Rough figures, taken from calculations and perturbed at random

We ran approximate r²SCAN on vacancy-mediated gallium diffusion on the cobalt sublattice in hexagonal Co (cobalt) (space group P6_3/mmc) (hcp) and found that its migration barrier (in all three dimensions) is 0.77 eV. We ran approximate r²SCAN on oxygen hopping between interstitial positions in AlN (aluminum nitride) (q=-2) and found that its migration barrier (within the (0 0 1) plane) is 1.56 eV. We ran approximate r²SCAN on boron hopping between interstitial positions in cubic CaF2 (calcium fluoride) (space group Fm-3m) (fluorite-type, q=-1, unpaired electrons: 2) and found that its migration barrier (in all three dimensions) is 1.19 eV. When In migration by the interstitial mechanism in ZnS (space group F-43m) (zinc-blende, charge +1) is calculated with approximate r²SCAN, the migration barrier (in all three dimensions) is 0.69 eV. We ran approximate r²SCAN on Cl migration by the interstitial mechanism in MoS2 (space group P63/mmc) (bulk 2H, charge -1) (remark: r2SCAN's barrier changed by -0.26 eV from the smaller supercell to the larger, so it may not be converged in the cell's size) and found that its migration barrier (within the (0 0 1) plane) is 1.26 eV. We ran approximate HSE06 on germanium hopping between interstitial positions in GaP (gallium phosphide) (q=0) and found that its migration barrier (in all three dimensions) is 1.23 eV. When potassium hopping between interstitial positions in cubic BAs (boron arsenide) (space group F-43m) (zinc-blende, q=+1) is calculated with approximate HSE06, the migration barrier (in all three dimensions) is 1.11 eV. When vacancy-mediated nickel diffusion on the ruthenium sublattice in Ru (ruthenium) is calculated with approximate r²SCAN, the migration barrier (in all three dimensions) is 2.72 eV. When vanadium hopping between interstitial positions in monoclinic Ga2O3 (gallium oxide) (space group C2/m) (β-phase, q=+3, unpaired electrons: 2) is calculated with approximate HSE06 (remark: In r2SCAN a form with the displaced host atom further from the guest, or the host further rearranged, lies up to 0.2 eV below the lowest compact form), the migration barrier (along [0 0 1]) is 0.69 eV. When germanium hopping between interstitial positions in GaAs (gallium arsenide) (q=+2) is calculated with approximate HSE06, the migration barrier (in all three dimensions) is 1.4 eV. We ran approximate r²SCAN on vacancy-mediated sulfur diffusion on the oxygen sublattice in monoclinic HfO2 (hafnium oxide) (space group P2_1/c) (monoclinic, q=+2) and found that its migration barrier (within the (1 0 0) plane) is 2.51 eV. When lithium hopping between interstitial positions in GaN (gallium nitride) (q=+1) is calculated with approximate r²SCAN, the migration barrier (along [0 0 1]) is 1.41 eV. We ran approximate r²SCAN on vacancy-mediated tungsten diffusion on the nickel sublattice in Ni (nickel) and found that its migration barrier (in all three dimensions) is 1.5 eV. We ran approximate r²SCAN on Be migration by the vacancy mechanism in Sc2O3 (space group Ia-3) (bixbyite, on Sc's site, paired with a vacancy of Sc, charge -4) (remark: The guest and the vacancy have formal charges of one sign, so they may repel, and be kept together only by the definition) and found that its migration barrier (in all three dimensions) is 2.38 eV.